According to ML-r2SCAN+U, a (100)-oriented surface of BaGd2NiO5 [Immm] has a specific surface energy of 1.12 J/m².
According to ML-r2SCAN, Os in the Ta matrix (T = 600 K) has a free energy of grain boundary segregation of -0.37 eV.
At the ML-r2SCAN level, HfSi2 on ZnS(001) shows a specific interfacial energy of -0.16 J/m².
According to ML-r2SCAN+rVV10, CaK2Se4Th [P2/m] has an average electron effective mass of 0.76 m0.
According to ML-r2SCAN, As3C3Ta4Zr2 [C2/c] has a predicted electronic band gap of 0.00 eV.
At the ML-r2SCAN level, LiAcBiH [P3m1] shows an effective hole mass of 0.54 m0.
According to ML-r2SCAN+U, F28Ge4PuV3 [P2_1] has a predicted electronic band gap of 1.15 eV.
According to ML-r2SCAN+rVV10, amorphous Si–Ta–O (21.2 at.% Si, 10.4 at.% Ta and 68.4 at.% O) (remark: a learned potential made the glass) has a formation energy E_f of -2.97 eV/atom.
At the ML-PBEsol with spin–orbit coupling level, La4Sb3 [I-43d] shows an electron-phonon resistivity at 300 K of 167 uOhm cm.
According to ML-r2SCAN+rVV10, C12H20S6 [I4_1/a] has an effective hole mass of 6.8 m0.
At the ML-r2SCAN+rVV10 level, amorphous Se16Si16Te68 (remark: a learned potential made the glass) shows a ρ of 4.88 g/cm³.
According to ML-r2SCAN+rVV10 with HSE06 band edges, the Ni(100)/monolayer GeSe junction (remark: this method failed a lab check) has a Schottky barrier to the conduction band of 0.80 eV.
At the ML-r2SCAN level, Zn3La on amorphous ZrO2 (remark: a learned potential made the glass) shows an unrelaxed W_sep of 2.50 J/m².
At the ML-r2SCAN level, CsClO4 [Pnma] (remark: without LO-TO splitting) shows a highest optical phonon frequency at Γ of 1183 cm^-1.
According to ML-r2SCAN, Au14In2Si16Sr35Y5 [P-3m1] has a shear modulus of elasticity of 23.1 GPa.
At the ML-HSE06 with spin–orbit coupling level, the interface of In0.5625Ga0.4375As with Al0.125Ga0.875As on InP(110) (remark: this method failed a lab check) shows a ΔEc (Al0.125Ga0.875As relative to In0.5625Ga0.4375As) of 0.13 eV.